Machine-learning estimates, not calculations

With estimated HSE, we obtain for a substitutional beryllium impurity at the hafnium site paired with a substitutional zirconium impurity at the hafnium site in ferroelectric orthorhombic HfO2 (remark: shallow levels aren't counted) a transition level below conduction band (+1/0) of 5.18 eV.
Calculations on a substitutional cadmium impurity at the aluminum site paired with a missing oxygen atom in alpha-Al2O3 with ML-HSE yield a binding energy (positive if they attract) (Cd_Al(-1) + v_O(+2) → Cd_Al–v_O(+1)) of 1.75 eV.
With ML-predicted HSE, we obtain for a substitutional boron impurity at the silicon site paired with interstitial chromium in 4H-SiC (remark: shallow levels aren't counted) a transition level above valence band (+1/0) of 1.75 eV.
Calculations on interstitial nickel paired with interstitial oxygen in Si with surrogate HSE yield a binding energy (positive if they attract) (Ni_i(0) + O_i(0) → Ni_i–O_i(0)) of 0.36 eV.
Calculations on a substitutional yttrium impurity at the gallium site paired with a gallium self-interstitial in GaN with surrogate HSE yield a binding energy (positive if they attract) (Fermi level at the valence band's top) of 1 eV.
Calculations on a substitutional carbon impurity at the silicon site paired with a substitutional copper impurity at the silicon site in α-quartz SiO2 (space group No. 154) with ML-HSE yield a binding energy (positive if they attract) (C_Si(0) + Cu_Si(-2) → C_Si–Cu_Si(-2)) of 0.92 eV.
With surrogate HSE, we obtain for a substitutional indium impurity at the zirconium site paired with a substitutional magnesium impurity at the zirconium site in baddeleyite (ZrO2) (remark: shallow levels aren't counted) a transition level below conduction band (+1/0) of 4.64 eV.
Calculations on Fe on Ti's site next to In on Ti's site in rutile TiO2 (space group P42/mnm) with ML-predicted HSE (remark: shallow levels aren't counted) yield a transition level above valence band (+2/+1) of 0.22 eV.
Calculations on interstitial palladium (Pd_i) diffusion in β-Ga2O3 (space group No. 12) (q=0) with surrogate HSE yield a migration barrier of 0.33 eV.
Calculations on Sn migration by the vacancy mechanism in MgO (space group Fm-3m) (rock-salt, on Mg's site, paired with a vacancy of Mg, charge -2) with ML-estimated r²SCAN yield a migration barrier of 2.42 eV.